Y3Sc2CuN6 (space group Cmm2) by ML-r2SCAN → predicted electronic band gap 0.13 eV
TiMgCl6 (space group P-31m) by ML-r2SCAN+rVV10 → modulus of rigidity (G) 10.8 GPa
Ni2MoSc (space group Fm-3m) by ML-r2SCAN → bulk modulus B 166 GPa
non-crystalline Lu-Hf-Al-O (cation ratio Lu:Hf:Al = 44:38:18) by ML-r2SCAN (remark: a learned potential made the glass) → static k value 15.5
Ni2P3 (space group C2/m) by ML-HSE06 → predicted electronic band gap 0.00 eV
ErPt2 in contact with GaN(000-1) by ML-r2SCAN → areal energy density of the interface 1.08 J/m²
Al2BaSi2(0 1 0) surface (space group Pnma) by ML-r2SCAN → γ_surf 0.87 J/m²
ZnCa2AsP(3 1 0) surface (space group Cmc21), from the bulk band edges by ML-r2SCAN+rVV10 → IP 3.52 eV
non-crystalline aluminum-antimony-selenium (12 at.% Al, 44 at.% Sb and 44 at.% Se) by ML-r2SCAN (remark: a learned potential made the glass) → static k value 26.0
Au2Hf(0 0 1) surface (space group C2/m) by ML-r2SCAN → work function 4.79 eV
Ir5Ca2B4(0 0 1) surface (space group Fmmm) by ML-r2SCAN → γ_surf 2.16 J/m²
Ra12TeSe6S4O (space group C2/m) by ML-HSE06 → high-frequency dielectric constant ε∞ 4.51
non-crystalline Al-Si-Li-O (cation ratio Al:Si:Li = 40:31:29) by ML-r2SCAN with HSE06's shift (remark: a learned potential made the glass; this method failed a lab check) → predicted optical band gap (Tauc) 6.17 eV
BaRuB2O6 (space group R-3c) by ML-r2SCAN → ΔHf -2.33 eV/atom
ScNb3As6O24 (space group R3) by ML-r2SCAN (remark: without LO-TO splitting) → top zone-centre optical mode 1054 cm^-1
Sc5Si3 in contact with InAs(110) by ML-r2SCAN with HSE06 band edges (remark: this method failed a lab check) → barrier height ΦBn -0.52 eV
Ga0.375In0.625As/In0.25Al0.75As0.625Sb0.375 on GaAs(001) by ML-HSE06 + spin-orbit coupling (remark: this method failed a lab check) → valence-band offset (In0.625Ga0.375As minus In0.25Al0.75As0.625Sb0.375) -0.12 eV
Pt2RhYGe2 (space group P-3m1) by ML-r2SCAN → intraband plasma frequency 5.02 eV
SrIn2Ga8Ag10 (space group P4/mmm) by ML-r2SCAN → intraband plasma frequency 5.89 eV
ZnHgTi2P4 (space group I-4) by ML-r2SCANh → static dielectric constant 18.8
Pb on ZnO(10-10) by ML-r2SCAN with HSE06 band edges (remark: this method failed a lab check) → barrier height ΦBn -0.01 eV
cubic Al(111)/orthorhombic La4O4Se3(110) stack by ML-r2SCAN+rVV10 (remark: this method failed a lab check) → work of separation 1.21 J/m²
In8CrSc3N13 (space group I-42m) by ML-GW (G0W0 from r2SCAN) → predicted electronic band gap 1.66 eV
Au3MnY2 (space group R-3m) by ML-r2SCAN → modulus of rigidity (G) 37.3 GPa